Surrogate-model predictions for real and hypothetical materials (not calculations)

When V$_{5}$Si$_{2}$As$_{2}$ [Cmce] is calculated with ML-r2SCAN, the formation energy is -0.57 eV per atom.
When La6GeTe5 [C2/m] is calculated with ML-r2SCAN+rVV10, the shear modulus is 30.0 GPa.
When substitutional neodymium on the barium site in Hf$_{3}$Ba$_{4}$O$_{10}$ [I4/mmm] is calculated with ML-DD-RSH-CAM (remark: further charges may be stable; 4f levels left out), the transition level above valence band (0/-1) is 6.18 eV.
We ran ML-r2SCAN+rVV10 on Fm-3m HfB12(111) on F-43m BeS(100), fit 2 (remark: this method failed a lab check) and found that its work of separation is 1.87 J/m².
When CaTiO3/PbHfO3 on SrTiO3(001) is calculated with an ML model of a dielectric-dependent hybrid + SOC (remark: this method failed a lab check), the electron barrier from the first layer into the second is 0.05 eV.
We ran ML-r2SCAN on CdSiP2 [I-42d] (temperature: 300) and found that its mean lattice thermal conductivity with one isotope of each element at 300 K by the Boltzmann equation in r2SCAN is 13.7 W/(m K).
When BeBi$_{2}$O$_{4}$ [P6$_{3}$/m] is calculated with ML-r2SCAN+rVV10, the shear modulus is 28.0 GPa.
When Sn$_{3}$WCr$_{6}$O$_{24}$ [R3] is calculated with ML-r2SCAN, the shear modulus is 28.0 GPa.